Properties predicted by machine learning for possibly hypothetical materials:

* KDy(CO₃)₂ in No. 15: ML-r²SCAN+rVV10 K0 65 GPa
* body-centered tetragonal In, isolated Sc impurity: ML-r2SCAN heat of solution ΔH_sol from the pure element -0.90 eV
* amorphous Ti–Ta–O (19.8 at.% Ti, 11.6 at.% Ta and 68.6 at.% O): ML-r²SCAN with HSE06's shift (remark: a learned potential made the glass; this method failed a lab check) estimated Tauc gap 4.16 eV
* C18H17N3O2 in Pm: ML-r2SCAN κL (avg., isotopically pure, 300 K, r2SCAN-BTE) 1.47 W/mK
* Pm-3m SrTiO3(110) on P21/c LaVO4(010): ML-r²SCAN+rVV10 (remark: this method failed a lab check) interfacial work of separation 1.25 J/m²
* Nb₈MgCo₂₃ intermetallic in No. 123: ML-PBEsol ΔEf -0.22 eV atom⁻¹
* CsRbSrSe₂O₆ in No. 2: ML-r2SCAN shear modulus of elasticity 14.0 GPa
* Sr₂Ca₂As₂O in No. 12: ML-r2SCAN (remark: without LO-TO splitting) ω_max(Γ) 433 cm⁻¹
* Sr2PdAlO6 in I4/m: ML-r²SCAN, quasi-harmonic to first order mean linear thermal expansion coefficient at 300 K from r2SCAN 10.7 10⁻⁶/K
* Cs₂Zn(ClO₃)₄ in No. 2, (201)-oriented surface, from the bulk band edges: ML-HSE06 VBM depth below vacuum 8.06 eV
* amorphous Ga–Al–Y–Ta–O (13.9 at.% Ga, 9.7 at.% Al, 7.5 at.% Y, 6.4 at.% Ta and 62.5 at.% O): ML-r2SCAN (remark: a learned potential made the glass) estimated band gap (tail states included) 3.94 eV
* silver aluminum tin selenide (AgAlSnSe₄) in No. 82, (310)-oriented surface, from the bulk band edges: ML-r2SCAN VBM depth below vacuum 6.32 eV
* BaPd₂Ga intermetallic in No. 166, (0001)-oriented surface: ML-r²SCAN+rVV10 E_vac − EF 1.78 eV
* Cs₄Ti₂Zn₂Se₇O in No. 70: ML-r²SCAN+rVV10 ΔEf -1.48 eV atom⁻¹
* Sb(N3)Cl4 in P21/c, interstitial H: an ML model of the study of a defect (r²SCAN+rVV10, against HSE06's band edges) (remark: further charges may be stable) E_f(defect) at EF = (EV + EC)/2 for the most favorable chemical potentials 0.62 eV
* Sr₃Ca/HfSiO₄ gate stack, with 2 interfacial O atoms per nm²: ML-r2SCAN (remark: a learned potential made the glass; this method failed a lab check) WF_eff 3.68 eV
* P41212 Ti5Si4(100) on Imm2 Cu2GeTe3(010): ML-r²SCAN+rVV10 (remark: this method failed a lab check) interfacial work of separation 2.13 J/m²
* V₄MnFe intermetallic in No. 12, (100)-oriented surface: ML-RPBE hydrogen adsorption energy calculated with the RPBE functional -0.77 eV
* Ba₂SnS₃F₂ in No. 62: ML-r2SCAN mh 2.41 m_0
* ordered MgSnAs₁.₅P₀.₅ in No. 5, Sb on the Sn site: ML-HSE06 (remark: further charges may be stable) (0/-) charge transition level above the VBM 1.58 eV
* junction between InAsP (75% P) and InGaSb (56.25% In), coherently strained to (001)-oriented In₀.₇₅Al₀.₂₅As: ML-HSE06 + SOC (remark: this method failed a lab check) CBM of In₀.₅₆₂₅Ga₀.₄₃₇₅Sb relative to InAs₀.₂₅P₀.₇₅ 0.45 eV
* Cmcm Fe3Al2Si4(001) on Fd-3m La2Hf2O7(110), fit 2: ML-r²SCAN+rVV10 with HSE06 band edges (remark: this method failed a lab check) Ec − EF at the interface 1.75 eV
* HfRh/AlN (0001) interface: ML-r2SCAN interfacial energy γ 1.75 J/m²
* amorphous GeAsTeSe (atomic ratio Ge:As:Te:Se = 27:27:16:30): ML-r²SCAN+D3 (remark: a learned potential made the glass) estimated bandgap without tail states 1.26 eV